amorphous As53Al31Sc16 oxynitride with 25% N by ML-HSE (remark: a learned potential made the glass) => predicted bandgap energy with band tails included 3.8 eV
amorphous MgSiYOx (Mg:Si:Y = 54:24:22) by ML-HSE (remark: a learned potential made the glass) => predicted bandgap energy with band tails included 5.1 eV
amorphous SiTiTaOx (Si:Ti:Ta = 45:36:19) by ML-r²SCAN (remark: a learned potential made the glass) => predicted bandgap energy with band tails included 3.3 eV
amorphous Si–Te–Se–S (20 at.% Si, 29 at.% Te, 6 at.% Se and 45 at.% S) by ML-r2SCAN+D3 (remark: a learned potential made the glass) => predicted energy gap excluding band tails 1.6 eV
amorphous YSiAlOx (Y:Si:Al = 49:33:18) by ML-HSE (remark: a learned potential made the glass) => predicted bandgap energy with band tails included 5.5 eV
amorphous Ge-Al-La-O-N (cation ratio Ge:Al:La = 48:34:18, N/(N+O) = 0.21) by ML-HSE (remark: a learned potential made the glass) => predicted bandgap energy with band tails included 4.1 eV
amorphous SiScLaOx (Si:Sc:La = 74:22:4) by ML-r²SCAN (remark: a learned potential made the glass) => predicted bandgap energy with band tails included 4.4 eV
amorphous Ga–Te–S (12 at.% Ga, 55 at.% Te and 33 at.% S) by ML-r2SCAN+D3 (remark: a learned potential made the glass) => predicted energy gap excluding band tails 1.0 eV
amorphous Ge–As–Te (5 at.% Ge, 50 at.% As and 45 at.% Te) by ML-HSE (remark: a learned potential made the glass) => predicted energy gap excluding band tails 1.4 eV
amorphous AlTaSiOx (Al:Ta:Si = 67:22:11) by ML-r²SCAN (remark: a learned potential made the glass) => predicted bandgap energy with band tails included 3.9 eV
amorphous Si61Al24Y15 oxide by ML-r²SCAN (remark: a learned potential made the glass) => predicted bandgap energy with band tails included 4.7 eV
amorphous Ge–Sb–Se (16 at.% Ge, 13 at.% Sb and 71 at.% Se) by ML-r2SCAN+D3 (remark: a learned potential made the glass) => predicted energy gap excluding band tails 1.6 eV
amorphous As–Sb–Te (53 at.% As, 28 at.% Sb and 19 at.% Te) by ML-r2SCAN+D3 (remark: a learned potential made the glass) => predicted energy gap excluding band tails 1.0 eV
amorphous Si-Al-Ti-O-N (cation ratio Si:Al:Ti = 59:37:4, N/(N+O) = 0.09) by ML-r²SCAN (remark: a learned potential made the glass) => predicted bandgap energy with band tails included 2.9 eV
amorphous Al53Si28Sc19 oxide by ML-HSE (remark: a learned potential made the glass) => predicted bandgap energy with band tails included 5.5 eV
amorphous Si-Al-O-N (cation ratio Si:Al = 51:49, N/(N+O) = 0.24) by ML-r²SCAN (remark: a learned potential made the glass) => predicted bandgap energy with band tails included 3.6 eV